Properties predicted by machine learning for possibly hypothetical materials (not calculations)

| formula | theory | remark | hole barrier height [eV] |
|---|---|---|---|
| Pmmn Cu3Al(001) on Pna21 LiB3O5(210) | ML-r2SCAN+rVV10 with HSE06 band edges | this method failed a lab check | 5.21 |
| Fm-3m Rh(111) on P63/mmc Al5C3N(0001) | ML-r2SCAN+rVV10 with HSE06 band edges | this method failed a lab check | 1.40 |
| cubic tantalum nitride (100) on AlGaN2(010) [wurtzite (10-10)], coincidence cell 2 | ML-r2SCAN+rVV10 with HSE06 band edges | this method failed a lab check | 2.49 |
| C2/m Ni3Sn4(100) on Fmmm Rb2P3(111) | ML-r2SCAN+rVV10 with HSE06 band edges | this method failed a lab check | 0.66 |